These calculated values have been blurred a little, so none is exact

1. wurtzite AlN (P63mc), C replacing a N atom next to S on the N site: approximate HSE06 equilibrium binding energy at mid-gap 0.52 eV
2. c-In2O3, single O vacancy directly beside a single O vacancy: approximate HSE06 energy released by the reaction v_O(+2) + v_O(+2) → v_O–v_O(+4) -1.01 eV
3. β-Ga2O3 (C2/m), nearest-neighbour pair of one Be atom in place of a host Ga atom and Be at a site normally held by Ga: approximate HSE06 pair binding energy for a Fermi level at the conduction band's bottom -0.07 eV
4. 2H-WSe2, N on Se's site next to N on Se's site: approximate HSE06 (remark: N_Se–N_Se(-2) has its parts in two layers) equilibrium binding energy at mid-gap -0.15 eV
5. monoclinic ZrO2, Si on the Zr sublattice as a nearest neighbour of an interstitial O atom: approximate HSE06 (remark: the host may rearrange around Si_Zr–O_i(+2)) +2/+1 level relative to the VBM 1.49 eV
6. α-quartz SiO2, nearest-neighbour configuration of Hf on the Si sublattice and Zr at a site normally held by Si: approximate HSE06 binding energy associated with Hf_Si(0) + Zr_Si(-1) → Hf_Si–Zr_Si(-1) 0.12 eV
7. Al2O3 (R-3c), substitutional F on the O sublattice diffusing with a O vacancy, q = +3, corundum: approximate r2SCAN (remark: The guest and the vacancy have formal charges of one sign, so they may repel, and be kept together only by the definition) diffusion barrier (in all three dimensions) 1.8 eV
8. In0.5Ga0.5As, with In and Ga in alternate (001) planes (the real alloy is mostly random), mobile interstitial Ar in charge state 0: approximate r2SCAN (remark: In r2SCAN, at the highest saddle, a mostly filled level lies 0.19 eV above the host's conduction edge, so with that method's gap the defect may not hold this charge there) energy barrier for diffusion (excluding formation) (within the (0 0 1) plane) 0.86 eV
9. silicon, nearest-neighbour pair of an extra C atom between lattice sites and Sb at a site normally held by Si: approximate HSE06 pair binding energy at total charge 0 0.81 eV
10. baddeleyite-type HfO2, F_i defect paired with the Ti_Hf substitutional defect at nearest-neighbour distance: approximate HSE06 (remark: Ti_Hf–F_i can rearrange into a lower defect) transition level above valence band (-1/-2) 3.6 eV
11. β-Si3N4, complex of a vacant Si site and an interstitial O atom at nearest-neighbour separation: approximate HSE06 (remark: v_Si–O_i(0) can rearrange into a lower defect; v_Si–O_i(-1) can rearrange into a lower defect; v_Si–O_i can rearrange into a lower defect) charge transition level (0/-1) below the conduction band minimum 3.89 eV
12. hexagonal La2O3, O monovacancy directly beside Sr occupying one La site: approximate HSE06 transition level for +1/0 relative to the VBM 3.86 eV
13. Pt (Fm-3m), Nb on Pt moving with a neighbouring V_Pt, fcc: approximate r2SCAN (remark: The lowest form has the vacancy as far from the guest as the definition allows, so they may repel, and be kept together only by the definition) activation energy for migration (in all three dimensions) 1.89 eV
14. litharge-type SnO, N_O + V_O complex, q = -1: approximate r2SCAN (remark: In r2SCAN, at the highest saddle, a mostly filled level lies 0.15 eV above the host's conduction edge, so with that method's gap the defect may not hold this charge there) hopping barrier for long-range diffusion (within the (0 0 1) plane) 2.02 eV
15. tetragonal SrTiO3, +2 state of mobile interstitial Ni: approximate r2SCAN (remark: At the highest saddle the closed shell isn't the lowest electronic state; If the spin changes on the way, to 2 unpaired electrons, the barrier in r2SCAN could be as low as 1.77 eV; If the spin changes on the way, to 2 unpaired electrons, the barrier in HSE06 could be as low as 1.78 eV) rate-limiting migration barrier (in all three dimensions) 2.75 eV
16. rhombohedral LaAlO3 (R-3c), Hf_Al-V_O pair: approximate HSE06 +1/0 charge-state transition energy above the VBM 4.93 eV